Machine-learning estimates, not calculations

zinc-blende InP (space group F-43m), interstitial K next to Be at a site normally held by In | ML-HSE06 | binding energy (positive if they attract) (between neutral defects): 1.8 eV
GaAs, mobile interstitial Sr in the +2 charge state, zinc-blende | ML-estimated HSE06 | migration barrier: 1.46 eV